Estimates for ideal, clean interfaces

orthorhombic ZrPtGe (100) on an orthorhombic LaRh (010) substrate / ML-estimated r2SCAN+rVV10 / work of separation (WoS) 2.55 J m⁻²
hexagonal BaAg$_{5}$ (11$\bar{2}$1) on a cubic ThN (100) substrate / ML-estimated r2SCAN+rVV10 / work of separation (WoS) 1.51 J m⁻²
tetragonal InBi (102) on a hexagonal Mg (10$\bar{1}$0) substrate / ML-estimated r2SCAN+rVV10 / work of separation (WoS) 0.98 J m⁻²
I4/mcm Ta2Ni(110) on Pbcn V2C(010) / ML-estimated r2SCAN+rVV10 / work of separation (WoS) 5.6 J m⁻²
cubic FeNi$_{3}$ (100) on a cubic ZnS (100) substrate / ML-estimated r2SCAN+rVV10 (remark: this method failed a lab check: work of separation) / work of separation (WoS) 2.54 J m⁻²
tetragonal CuAlS$_{2}$ (101) on a trigonal Te (10$\bar{1}$0) substrate / ML-estimated r2SCAN+rVV10 / work of separation (WoS) 0.44 J m⁻²
cubic C (110) on a cubic Ar (111) substrate / ML-estimated r2SCAN+rVV10 / work of separation (WoS) 0.22 J m⁻²
cubic PrB$_{6}$ (111) on a cubic BaMoO$_{3}$ (111) substrate / ML-estimated r2SCAN+rVV10 / work of separation (WoS) 2.99 J m⁻²
cubic Co$_{2}$MnGa (110) on a Pu2C3-type Y$_{2}$C$_{3}$ (110) substrate / ML-estimated r2SCAN+rVV10 / work of separation (WoS) 2.74 J m⁻²
Cmcm ZrSi(010) on F-43m ZnSe(110) / ML-estimated r2SCAN+rVV10 (remark: this method failed a lab check: work of separation) / work of separation (WoS) 0.57 J m⁻²
F-43m NiMnSb(100) on P4/nmm TaMoN(001) / ML-estimated r2SCAN+rVV10 / work of separation (WoS) 2.14 J m⁻²
cubic LaCd (110) on an orthorhombic BaTiO$_{3}$ (100) substrate / ML-estimated r2SCAN+rVV10 (remark: this method failed a lab check: work of separation) / work of separation (WoS) 1.73 J m⁻²
I4/mmm Y2BiO2(001) on Pm-3m VIr3(100) / ML-estimated r2SCAN+rVV10 / work of separation (WoS) 3.86 J m⁻²
Fm-3m BaS(100) on Cc Cu2SnS3(010) / ML-estimated r2SCAN+rVV10 / work of separation (WoS) 0.62 J m⁻²
cubic SrHg (110) on a hexagonal HfB$_{2}$ (10$\bar{1}$1) substrate / ML-estimated r2SCAN+rVV10 / work of separation (WoS) 1.92 J m⁻²
bcc Na (110) on a hexagonal WC (10$\bar{1}$0) substrate / ML-estimated r2SCAN+rVV10 / work of separation (WoS) 1.74 J m⁻²
fluorite-type NiSi2(110)/orthorhombic LaCrO3(110) interface / ML-estimated r2SCAN+rVV10 (remark: this method failed a lab check: work of separation) / work of separation (WoS) 0.89 J m⁻²
P63/mmc Ti2GaC(10-10) on I-4 BAsO4(100) / ML-estimated r2SCAN+rVV10 (remark: this method failed a lab check: work of separation) / work of separation (WoS) 1.57 J m⁻²
hexagonal PtSb (10$\bar{1}$0) on a cubic ScAs (100) substrate / ML-estimated r2SCAN+rVV10 / work of separation (WoS) 0.68 J m⁻²
tetragonal Fe$_{2}$B (211) on a cubic Rb$_{2}$O (111) substrate / ML-estimated r2SCAN+rVV10 (remark: this method failed a lab check: work of separation) / work of separation (WoS) 0.44 J m⁻²
hexagonal Cd (10$\bar{1}$0) on a chalcopyrite MgGeAs$_{2}$ (100) substrate / ML-estimated r2SCAN+rVV10 (remark: this method failed a lab check: work of separation) / work of separation (WoS) 1.05 J m⁻²
Zn (0001) deposited on MoSi$_{2}$ (001) / ML-estimated r2SCAN+rVV10 (remark: this method has passed no lab check, and failed one on pairs that react) / interfacial cleavage energy 1.86 J m⁻²
orthorhombic NiGe (001) on an orthorhombic BaCO$_{3}$ (100) substrate / ML-estimated r2SCAN+rVV10 (remark: this method failed a lab check: work of separation) / work of separation (WoS) 0.55 J m⁻²
tetragonal CdZnTe$_{2}$ (001) [zincblende (100)] on a cubic CdSe (110) substrate / ML-estimated r2SCAN+rVV10 / work of separation (WoS) 0.43 J m⁻²